Estimates, from a fitted model

ML-estimated energy gap [eV]:
La₀.₇₅Sr₀.₁₄Al₀.₈₆Ni₀.₂₅O₃: 3.45
K2S0.95O0.05: 2.11
KCo₂BiO₅: 1.05
NaGaI₄: 3.28
K₀.₀₈Cs₀.₉₂AsS₂: 2.50
Sm₂Ni₀.₀₅Cu₀.₉₅O₄: 1.73
V₀.₈In₀.₂Se: 0.32
KScGeS₄: 2.54
P2₁ NaCrSn₂S₆: 1.30
R-3m KHoO2: 5.97
Al0.1Ga2.9Gd3In2O12: 4.40
K₀.₀₁Rb₀.₉₉LiS: 3.76
Li0.85K0.15BiS2: 0.74
Cs₂GdHS₃: 3.50
Ba₆Mn(CN₂)₂N₃: 1.51
Ia3̄d Tb₃In₅O₁₂: 3.54
MoN₄Ni₃: 1.19
Cr₀.₂₆Tb₀.₇₄TeI: 0.82
Cu₈Au₅O₁₅F: 1.54
HfNF: 3.33
Zn₀.₅₅S₀.₄Ga₀.₆P₀.₄₅: 2.13
PrRhS3: 1.00
Mg0.8Zn1.2PN3: 4.22
KHo7Se11: 1.81